Q: What does ML-r2SCAN give for EuSi2 in contact with CdTe(110)?
A: The interface energy per unit area is -0.32 J/m².

Q: What does ML-r2SCAN give for Sc3CoC4 on AlAs(110)?
A: The interface energy per unit area is 0.21 J/m².

Q: What does ML-r2SCAN give for NbIr in contact with Si(100), with Ge segregation?
A: The interface energy per unit area is 0.44 J/m².

Q: What does ML-r2SCAN give for ZrGa2 in contact with BeTe(001)?
A: The interface energy per unit area is 0.69 J/m².